Surrogate-model predictions

{"compound": "HfO2", "system": "Mg interstitial, q = 0, polar orthorhombic", "method": "ML-predicted r2SCAN", "migration barrier [eV]": 1.95}